Estimated by a model fitted to DFT

ML-predicted r2SCAN+rVV10 predicts that tetragonal Ti5Te4(110) grown on tetragonal Ba2OTe(001) (remark: this method failed a lab check: work of separation) has a work of interfacial separation of 0.4 J/m². ML-predicted r2SCAN+rVV10 predicts that Fm-3m Yb(111) on Pnma PtSi(011) has a work of interfacial separation of 2.9 J/m². ML-predicted r2SCAN+rVV10 gives hexagonal TiB2(10-11) grown on tetragonal TeO2(101) (remark: this method failed a lab check: work of separation) a work of interfacial separation of 1.8 J/m². ML-predicted r2SCAN+rVV10 predicts that cubic TbHg(110) grown on cubic YZn(110) has a work of interfacial separation of 2.5 J/m². ML-predicted r2SCAN+rVV10 predicts that orthorhombic Sr3GeO(100) grown on orthorhombic Sr2Nb2O7(010) has a work of interfacial separation of 1.1 J/m². ML-predicted r2SCAN+rVV10 gives Pm-3m BaMoO3(100) on P4/mmm TaRu(101) a work of interfacial separation of 3.1 J/m². ML-predicted r2SCAN+rVV10 gives hexagonal Ta4AlC3(0001) grown on monoclinic MoO2(10-1) a work of interfacial separation of 3.8 J/m². ML-predicted r2SCAN+rVV10 gives rhombohedral Ba3As2O8(01-12) grown on hexagonal Si3N4(10-10) a work of interfacial separation of 2 J/m². ML-predicted r2SCAN+rVV10 gives Fd-3m YPt2(111) on P3221 SiO2(10-10) (remark: this method failed a lab check: work of separation) a work of interfacial separation of 3.9 J/m². ML-predicted r2SCAN+rVV10 gives tetragonal Cu2CdGeSe4(001) grown on cubic CsPbCl3(100) a work of interfacial separation of 0.4 J/m². ML-predicted r2SCAN+rVV10 predicts that cubic RhSi(110) grown on cubic V3Sb(110) has a work of interfacial separation of 5.3 J/m². ML-predicted r2SCAN+rVV10 predicts that P41212 TeO2(100) on I222 Ag2BaSnSe4(001) has a work of interfacial separation of 0.3 J/m². ML-predicted r2SCAN+rVV10 predicts that rhombohedral Y2C(0001) grown on fcc Ni(111) has a work of interfacial separation of 3.7 J/m². ML-predicted r2SCAN+rVV10 gives La(001) on SiO2(0001) (quartz structure) (remark: this method failed a lab check: a work of adhesion's change between two substrates) a work of separation (WoS) of 0.3 J/m². ML-predicted r2SCAN+rVV10 predicts that fcc Pt(111) grown on cubic CoSi(110) has a work of interfacial separation of 4.2 J/m². ML-predicted r2SCAN+rVV10 gives orthorhombic KNbO3(100) grown on tetragonal PrOI(001) a work of interfacial separation of 0.2 J/m².